| Compound | Functional | Remark | ΦBn [eV] |
|---|---|---|---|
| WC deposited on Ge(111) | ML-r2SCAN with HSE06 band edges | this method failed a lab check | 0.58 |
| HfPt3 deposited on AlN(0001) | ML-r2SCAN with HSE06 band edges | this method failed a lab check | 3.03 |
| Co2Si deposited on 6H-SiC(0001) | ML-r2SCAN with HSE06 band edges | this method failed a lab check | 1.18 |
| ScRh on c-BN(001) | ML-r2SCAN with HSE06 band edges | this method failed a lab check | 3.30 |
| CuTe deposited on Ge(110) | ML-r2SCAN with HSE06 band edges | this method failed a lab check | 0.54 |
| ErZn12 deposited on CdSe(0001) | ML-r2SCAN with HSE06 band edges | this method failed a lab check; 4f levels left out | -0.31 |
| ScNiGa2 deposited on β-Ga2O3(-201) | ML-r2SCAN with HSE06 band edges | this method failed a lab check | -0.25 |
| Au on GaN(10-10) | ML-r2SCAN with HSE06 band edges | this method failed a lab check | 1.38 |
| Ti2In5 deposited on AlGaN2(10-10) | ML-r2SCAN with HSE06 band edges | this method failed a lab check | 1.43 |
| YPd3 on InGaP2(110) | ML-r2SCAN with HSE06 band edges | this method failed a lab check | 0.87 |
| ReB2 on ZnO(10-10) | ML-r2SCAN with HSE06 band edges | this method failed a lab check | -0.24 |
| Pd3Sn deposited on AlGaN2(0001) | ML-r2SCAN with HSE06 band edges | this method failed a lab check | 1.90 |
| Ti3Pt5 deposited on AlGaAs2(110) | ML-r2SCAN with HSE06 band edges | this method failed a lab check | 0.84 |
| Hf3Ge2 deposited on 6H-SiC(0001) | ML-r2SCAN with HSE06 band edges | this method failed a lab check | 0.73 |
| IrO2 deposited on InGaAs2(001) | ML-r2SCAN with HSE06 band edges | this method failed a lab check | 0.17 |
| TiNi2Ga deposited on Si(111), with segregated Hf | ML-r2SCAN with HSE06 band edges | this method failed a lab check | 0.28 |